CdSnAsP (I212121), O on P's site
functional: ML-HSE06
remark: further charges may be stable
ε(+1/0) − Ev: 0.66 eV

rhombohedral Ge₂SbTe₁₇As₉ (R3), interstitial As (Asᵢ)
functional: ML-r²SCAN with HSE06 band edges
remark: further charges may be stable
ε(+1/0) − Ev: 0.73 eV

orthorhombic sodium calcium aluminum arsenide NaCaAlAs₂ (Cmc2₁), vacancy on the As sublattice (VAs)
functional: ML-DD-RSH-CAM
remark: further charges may be stable
ε(+1/0) − Ev: 1.42 eV

orthorhombic Ra₂Si₅N₈ (Pmn2₁), vacancy on the N sublattice (VN)
functional: ML-HSE06
remark: further charges may be stable
ε(+1/0) − Ev: 3.08 eV

rhombohedral GaAsSe (R3̄m), vacancy on the Se sublattice (VSe)
functional: ML-r²SCAN with HSE06 band edges
remark: further charges may be stable
ε(+1/0) − Ev: 0.06 eV

orthorhombic zinc beryllium sulfide ZnBeS₂ (Pmc2₁), Br substitutional on S (BrS)
functional: ML-r²SCAN with HSE06 band edges
remark: further charges may be stable
ε(+1/0) − Ev: 3.78 eV

LiHf3RhSe8 (P-3m1), Br on Se's site
functional: ML-HSE06
remark: further charges may be stable
ε(+1/0) − Ev: 1.17 eV

AgIn2PSe2 (I-4m2), Pr on In's site
functional: ML-r²SCAN+rVV10 with HSE06 band edges
remark: further charges may be stable; 4f levels left out
ε(+1/0) − Ev: 0.03 eV